Surrogate-model predictions

| formula | symmetry | case | theory | result |
|---|---|---|---|---|
| wurtzite AlN | - | calcium–oxygen defect pair ($\mathrm{Ca_{Al}}$–$\mathrm{O_{i}}$) | ML-HSE06 | binding energy (positive if they attract) (Ca_Al(+1) + O_i(+1) → Ca_Al–O_i(+2)) 0.77 eV |
| cubic diamond (C) | - | nitrogen–potassium defect pair ($\mathrm{N_{C}}$–$\mathrm{K_{i}}$) | estimated HSE06 | binding energy (positive if they attract) (Fermi level at the conduction band's bottom) 2.66 eV |
| low quartz (SiO$_2$) | - | magnesium–silicon defect pair ($\mathrm{Mg_{Si}}$–$\mathrm{Si_{i}}$) | estimated HSE06 | binding energy (positive if they attract) (Mg_Si(-2) + Si_i(0) → Mg_Si–Si_i(-2)) 1.28 eV |
| tetragonal SnO | - | lutetium–sulfur defect pair ($\mathrm{Lu_{Sn}}$–$\mathrm{S_{O}}$) | ML-estimated HSE06 | binding energy (positive if they attract) (Fermi level at the conduction band's bottom) -0.06 eV |
| monoclinic Ga$_2$O$_3$ | - | scandium–strontium defect pair ($\mathrm{Sc_{Ga}}$–$\mathrm{Sr_{Ga}}$) | surrogate HSE06 | binding energy (positive if they attract) (Sc_Ga(0) + Sr_Ga(+1) → Sc_Ga–Sr_Ga(+1)) 0.16 eV |
| cubic Cu$_2$O | Pn$\bar{3}$m | silicon–lithium defect pair ($\mathrm{Si_{O}}$–$\mathrm{Li_{i}}$) | surrogate HSE06 | binding energy (positive if they attract) (Fermi level at mid-gap) 0.31 eV |
| rhombohedral LaAlO3 | R-3c | Al on O's site next to C on La's site | surrogate HSE06 | binding energy (positive if they attract) (Fermi level at the valence band's top) 1.19 eV |
| rutile GeO$_2$ | - | titanium–nitrogen defect pair ($\mathrm{Ti_{Ge}}$–$\mathrm{N_{i}}$) | ML-predicted HSE06 | binding energy (positive if they attract) (Ti_Ge(0) + N_i(+1) → Ti_Ge–N_i(+1)) 0.34 eV |
| rocksalt MgO | - | germanium–strontium defect pair ($\mathrm{Ge_{Mg}}$–$\mathrm{Sr_{Mg}}$) | ML-predicted HSE06 | binding energy (positive if they attract) (Ge_Mg(+2) + Sr_Mg(0) → Ge_Mg–Sr_Mg(+2)) 0.2 eV |
| 2H-MoS2 | P63/mmc | interstitial C next to interstitial Na | ML-predicted HSE06 | binding energy (positive if they attract) (C_i(0) + Na_i(+1) → C_i–Na_i(+1)) 0.45 eV |
| diamond cubic Si | Fd-3m | interstitial Fe next to interstitial Si | surrogate HSE06 | binding energy (positive if they attract) (Fermi level at mid-gap) 1.22 eV |
| cubic Y2O3 | Ia-3 | Sr on Y's site next to a vacancy of O | surrogate HSE06 | binding energy (positive if they attract) (Sr_Y(-1) + v_O(0) → Sr_Y–v_O(-1)) 0.08 eV |
| orthorhombic HfO$_2$ | Pca2$_1$ | fluorine–manganese defect pair ($\mathrm{F_{O}}$–$\mathrm{Mn_{Hf}}$) | ML-HSE06 | binding energy (positive if they attract) (Fermi level at the conduction band's bottom) 0.36 eV |
| sapphire (Al$_2$O$_3$) | - | arsenic–zinc defect pair ($\mathrm{As_{Al}}$–$\mathrm{Zn_{Al}}$) | ML-estimated HSE06 | binding energy (positive if they attract) (Fermi level at mid-gap) 0.61 eV |
| zincblende GaSb | - | cadmium–tellurium defect pair ($\mathrm{Cd_{Ga}}$–$\mathrm{Te_{Sb}}$) | ML-estimated HSE06 | binding energy (positive if they attract) (Cd_Ga(-1) + Te_Sb(+1) → Cd_Ga–Te_Sb(0)) 0.46 eV |
| c-BN | - | zirconium–sodium defect pair ($\mathrm{Zr_{B}}$–$\mathrm{Na_{i}}$) | ML-HSE06 | binding energy (positive if they attract) (Zr_B(0) + Na_i(+1) → Zr_B–Na_i(+1)) 0.86 eV |
| monoclinic HfZrO$_4$ | Pc | tantalum–yttrium defect pair ($\mathrm{Ta_{Zr}}$–$\mathrm{Y_{Zr}}$), ordered alloy structure | estimated HSE06 | binding energy (positive if they attract) (between neutral defects) 4.33 eV |
| hafnon (HfSiO$_4$) | - | bromine at the oxygen position paired with vanadium at an interstitial site | ML-estimated HSE06 | binding energy (positive if they attract) (Br_O(+1) + vanadium_i(+1) → Br_O–vanadium_i(+2)) -0.1 eV |
| wurtzite ZnO | - | arsenic–sulfur defect pair ($\mathrm{As_{Zn}}$–$\mathrm{S_{O}}$) | ML-estimated HSE06 | binding energy (positive if they attract) (As_Zn(+2) + S_O(0) → As_Zn–S_O(+2)) 0.13 eV |
| baddeleyite (ZrO$_2$) | - | titanium–tungsten defect pair ($\mathrm{Ti_{Zr}}$–$\mathrm{W_{Zr}}$) | ML-HSE06 | binding energy (positive if they attract) (between neutral defects) 0.16 eV |
| cubic GaAs | - | niobium–sodium defect pair ($\mathrm{Nb_{Ga}}$–$\mathrm{Na_{i}}$) | ML-estimated HSE06 | binding energy (positive if they attract) (Nb_Ga(0) + Na_i(+1) → Nb_Ga–Na_i(+1)) 0.22 eV |
| zircon (ZrSiO$_4$) | - | phosphorus–yttrium defect pair ($\mathrm{P_{O}}$–$\mathrm{Y_{Zr}}$) | ML-HSE06 | binding energy (positive if they attract) (Fermi level at mid-gap) -0.22 eV |
| wurtzite GaN | P63mc | Zn on Ga's site next to interstitial C | estimated HSE06 | binding energy (positive if they attract) (between neutral defects) 2.7 eV |
| zincblende AlAs | F$\bar{4}$3m | selenium–hydrogen defect pair ($\mathrm{Se_{As}}$–$\mathrm{H_{i}}$) | estimated HSE06 | binding energy (positive if they attract) (Se_As(+1) + H_i(-1) → Se_As–H_i(0)) 0.76 eV |
| 2H-WS2 | P63/mmc | As on S's site next to interstitial S | ML-predicted HSE06 | binding energy (positive if they attract) (As_S(0) + S_i(0) → As_S–S_i(0)) 0.41 eV |
| rutile SnO2 | P42/mnm | P on Sn's site next to interstitial H | surrogate HSE06 | binding energy (positive if they attract) (P_Sn(+1) + H_i(+1) → P_Sn–H_i(+2)) 0.13 eV |
| antiferrodistortive SrTiO$_3$ | - | potassium–lithium defect pair ($\mathrm{K_{i}}$–$\mathrm{Li_{i}}$) | estimated HSE06 | binding energy (positive if they attract) (between neutral defects) -0.06 eV |
| zincblende ZnS | - | tin–strontium defect pair ($\mathrm{Sn_{Zn}}$–$\mathrm{Sr_{Zn}}$) | ML-HSE06 | binding energy (positive if they attract) (between neutral defects) 0.14 eV |
| 4H-SiC | P63mc | Ge on C's site next to interstitial O | surrogate HSE06 | binding energy (positive if they attract) (Fermi level at the valence band's top) 0.91 eV |
| Si2N2O | Cmc21 | F on O's site next to Se on O's site | ML-predicted HSE06 | binding energy (positive if they attract) (F_O(+1) + Se_O(0) → F_O–Se_O(+1)) 0.23 eV |
| α-BeO | - | gallium–zinc defect pair ($\mathrm{Ga_{Be}}$–$\mathrm{Zn_{Be}}$) | surrogate HSE06 | binding energy (positive if they attract) (Ga_Be(+1) + Zn_Be(+1) → Ga_Be–Zn_Be(+2)) -0.68 eV |
| cubic BAs | F$\bar{4}$3m | chlorine–vacancy defect pair ($\mathrm{Cl_{As}}$–$\mathrm{Vac_{As}}$) | ML-HSE06 | binding energy (positive if they attract) (Fermi level at mid-gap) 1.3 eV |